Compound & Functional & Unrelaxed work of separation W$_{sep}$ [J/m2] \\
\hline
Ti$_{3}$C$_{2}$Cl$_{2}$/SnO monolayer & ML-r2SCAN+rVV10 & 0.19 \\
TaN(100)/MoSi$_{2}$N$_{4}$ monolayer & ML-r2SCAN+rVV10 & 0.85 \\
Al(100)/MoSSe monolayer (Se side down) & ML-r2SCAN+rVV10 & 0.41 \\
monolayer WSSe (S side down) on CoSi2(111) & ML-r2SCAN+rVV10 & 0.38 \\
Pd(111)/GeS monolayer & ML-r2SCAN+rVV10 & 2.32 \\
ZrSiS/MoSe$_{2}$ monolayer & ML-r2SCAN+rVV10 & 0.30 \\
ZrC(100)/ZrS$_{3}$ monolayer & ML-r2SCAN+rVV10 & 0.58 \\
Cu(111)/GaS monolayer & ML-r2SCAN+rVV10 & 0.61 \\
PdBi$_{2}$/MoSe$_{2}$ monolayer & ML-r2SCAN+rVV10 & 0.36 \\
TaSe$_{2}$/SnSe$_{2}$ monolayer & ML-r2SCAN+rVV10 & 0.24 \\
Ca$_{2}$N/WSSe monolayer (S side down) & ML-r2SCAN+rVV10 & 1.66 \\
Sb(0001)/WSSe monolayer (S side down) & ML-r2SCAN+rVV10 & 0.25 \\